At the ML-r2SCAN level, As1 O4 Sm1 in C2/c shows an effective LO phonon energy ħω_LO of 60 meV.
At the ML-r2SCAN+rVV10 and r2SCAN level, Cl1 H1 N2 Sr4 in R-3m shows an effective LO phonon energy ħω_LO of 53 meV.
At the ML-r2SCAN level, Ti2(SeO4)(TeO3)2 in C2/c shows an effective LO phonon energy ħω_LO of 69 meV.
According to ML-r2SCAN, As2 Ce1 Li2 in P-3m1 has an effective LO phonon energy ħω_LO of 30 meV.
At the ML-r2SCAN+rVV10 and r2SCAN level, Al4As2S3 in C2/m shows an effective LO phonon energy ħω_LO of 47 meV.
At the ML-r2SCAN+rVV10 and r2SCAN level, As1 Bi1 Te3 in Fdd2 shows an effective LO phonon energy ħω_LO of 14 meV.
At the ML-r2SCAN+rVV10 and r2SCAN level, Ba5 Bi2 Se6 Te2 in P1 shows an effective LO phonon energy ħω_LO of 16 meV.
At the ML-r2SCAN+rVV10 and r2SCAN level, As1 Ba1 Cd1 P1 Sr1 in C2/c shows an effective LO phonon energy ħω_LO of 25 meV.
At the ML-r2SCAN level, F13 Ge1 K3 Sn3 in P3m1 shows an effective LO phonon energy ħω_LO of 32 meV.
At the ML-r2SCAN level, O7 Sr2 V2 in P2_1 shows an effective LO phonon energy ħω_LO of 47 meV.
At the ML-r2SCAN+rVV10 and r2SCAN level, Ba1 F10 Te2 in C2/c shows an effective LO phonon energy ħω_LO of 40 meV.
At the ML-r2SCAN level, Zn4SiN4 in I4/mmm shows an effective LO phonon energy ħω_LO of 59 meV.
At the ML-r2SCAN level, Y2MgS4 in Fd-3m shows an effective LO phonon energy ħω_LO of 42 meV.
At the ML-r2SCAN+rVV10 and r2SCAN level, Ge1 Li4 Mg2 Se2 in I-4m2 shows an effective LO phonon energy ħω_LO of 35 meV.
According to ML-r2SCAN, KRb2Cu6Au3O6 in P-3 has an effective LO phonon energy ħω_LO of 20 meV.
At the ML-r2SCAN level, SrY2Se4 in Cmcm shows an effective LO phonon energy ħω_LO of 25 meV.
According to ML-r2SCAN+rVV10 and r2SCAN, P2S3O12 in P21/c has an effective LO phonon energy ħω_LO of 77 meV.
At the ML-r2SCAN+rVV10 and r2SCAN level, ordered ZnTe0.5Se0.5 in R3m shows an effective LO phonon energy ħω_LO of 28 meV.
According to ML-r2SCAN+rVV10 and r2SCAN, O1 Sb2 Te2 in R3m has an effective LO phonon energy ħω_LO of 23 meV.
According to ML-r2SCAN, Hf7 O47 Ta7 V2 Y7 in P-3m1 has an effective LO phonon energy ħω_LO of 69 meV.
At the ML-r2SCAN+rVV10 and r2SCAN level, SrCaZnSb2 in Cmc21 shows an effective LO phonon energy ħω_LO of 20 meV.
At the ML-r2SCAN level, Na2 O6 Te1 Zr1 in Cm shows an effective LO phonon energy ħω_LO of 68 meV.
At the ML-r2SCAN level, S8 Sr1 Tm2 Y2 in R-3m shows an effective LO phonon energy ħω_LO of 32 meV.
According to ML-r2SCAN, Ge2 Hf1 O5 in P2_1/c has an effective LO phonon energy ħω_LO of 66 meV.
At the ML-r2SCAN level, B1 Ga9 Ge2 O19 in Cm shows an effective LO phonon energy ħω_LO of 67 meV.
At the ML-r2SCAN level, Cr2 O8 Ra1 Sr1 in R-3 shows an effective LO phonon energy ħω_LO of 28 meV.
At the ML-r2SCAN+rVV10 and r2SCAN level, Ca4 Ge1 Se5 in I4 shows an effective LO phonon energy ħω_LO of 23 meV.
According to ML-r2SCAN+rVV10 and r2SCAN, Ga2 Te5 in Cmc2_1 has an effective LO phonon energy ħω_LO of 13 meV.
According to ML-r2SCAN, Ac2 Ag2 O2 S1 Se1 in P4mm has an effective LO phonon energy ħω_LO of 33 meV.
According to ML-r2SCAN, Bi2 O6 S1 in P2_1/c has an effective LO phonon energy ħω_LO of 46 meV.
At the ML-r2SCAN level, BaGe(SO4)3 in R3c shows an effective LO phonon energy ħω_LO of 54 meV.
At the ML-r2SCAN+rVV10 and r2SCAN level, CH4AgN3 in P2_1/c shows an effective LO phonon energy ħω_LO of 37 meV.